Estimates from a network trained on simulations for real and hypothetical materials (not simulated directly)

Within ML-r²SCAN with HSE06's shift, a-Hf-La-O-N (cation ratio Hf:La = 65:35, N/(N+O) = 0.72) (remark: a learned potential made the glass; this method failed a lab check) is found to have an estimated band gap energy by the Tauc method of 2.86 eV.
Within ML-r²SCAN with HSE06's shift, a-Ga–Sb–S (12 at.% Ga, 32 at.% Sb and 56 at.% S) (remark: a learned potential made the glass; this method failed a lab check) is found to have an estimated band gap energy by the Tauc method of 1.39 eV.
a-MgSiOx (Mg:Si = 69:31) was studied in ML-r²SCAN with HSE06's shift (remark: a learned potential made the glass; this method failed a lab check), where its estimated band gap energy by the Tauc method equals 5.27 eV.
Ti–Ag metallic glass (57 at.% Ti and 43 at.% Ag) was studied in ML-r²SCAN with HSE06's shift (remark: a learned potential made the glass; this method failed a lab check), where its estimated band gap energy by the Tauc method equals 2.46 eV.
a-HfLaMgAlOx (Hf:La:Mg:Al = 34:30:22:14) was studied in ML-r²SCAN with HSE06's shift (remark: a learned potential made the glass; this method failed a lab check), where its estimated band gap energy by the Tauc method equals 5.57 eV.
amorphous Ag91Ca9 oxynitride with 50% N was studied in ML-r²SCAN with HSE06's shift (remark: a learned potential made the glass; this method failed a lab check), where its estimated band gap energy by the Tauc method equals 1.65 eV.
Within ML-r²SCAN with HSE06's shift, amorphous bismuth aluminum oxide (Bi0.85Al0.15O1.5) (remark: a learned potential made the glass; this method failed a lab check) is found to have an estimated band gap energy by the Tauc method of 3.10 eV.
amorphous Ti57W28Si15 oxide was studied in ML-r²SCAN with HSE06's shift (remark: a learned potential made the glass; this method failed a lab check), where its estimated band gap energy by the Tauc method equals 4.09 eV.